These calculated values have been blurred a little, so none is exact.

Applied to Ba deposited on GaAs(110) (remark: this method failed a lab check: a barrier's change between two contacts on one III–V crystal; this method failed a lab check: a barrier's change between two nitrides or other such compounds on Si or Ge), approximate r2SCAN with HSE06 band edges gives the EF − Ev at the interface as 0.30 eV.
Method: approximate r2SCAN with HSE06 band edges; property: EF − Ev at the interface; structure: Zr3In deposited on 3C-SiC(110) (remark: this method failed its lab check); value: 1.53 eV.
If you need the hole injection barrier for a-Hf0.7Ga0.3O1.59N0.18 on top of GaN (remark: a learned potential made the glass), approximate r2SCAN with hybrid band edges gives 0.8 eV.
System: Cmcm TiSi2(021) on F-43m BN(110) (remark: this method failed a lab check: a barrier's change between two metals on one substrate); functional: approximate r2SCAN+rVV10 with HSE06 band edges; EF − Ev at the interface: 3.0 eV.
With approximate r2SCAN+rVV10 with HSE06 band edges, the EF − Ev at the interface for Pm-3m Ti3InN(100)/Pm-3m KMgH3(100) (remark: this method failed a lab check: a barrier's change between two metals on one substrate) is 3.06 eV.
Question: For I41md TaP(101) on F-43m InAs(110) (remark: this method failed a lab check: a barrier's change between two metals on one substrate), what is the EF − Ev at the interface in approximate r2SCAN+rVV10 with HSE06 band edges? Answer: 0.8 eV.
Next is P6_422 TaSi2(10-11)/I4/m Ga2Te5(100) (remark: this method failed a lab check: a barrier's change between two metals on one substrate), where approximate r2SCAN+rVV10 with HSE06 band edges puts the EF − Ev at the interface at about 0.5 eV.
In the case of TiNi3 deposited on 6H-SiC(000-1) (remark: this method failed its lab check), the EF − Ev at the interface from approximate r2SCAN with HSE06 band edges is about 1.2 eV.
Estimated EF − Ev at the interface for P4_2/mnm RuO2(101)/I4/mmm Bi2O2Se(112) (remark: this method failed a lab check: a barrier's change between two metals on one substrate) (approximate r2SCAN+rVV10 with HSE06 band edges): 0.45 eV.
The approximate r2SCAN with HSE06 band edges functional places the EF − Ev at the interface for Co3Ti on amorphous SiO2 (remark: a learned potential made the glass; doubtful) at about 5.44 eV.
